Estimates, from a fitted model

compound | ML-estimated highest phonon frequency [THz]
Ge$_5$Cu$_6$S$_3$ (Pbca) = 10.1
TaBr4 (I41/amd) = 8.26
LaAgO2 = 17.2
O8RbTb5 = 19.0
FeNiBi$_6$ = 5.07
Pr$_3$NbO$_7$ = 24.0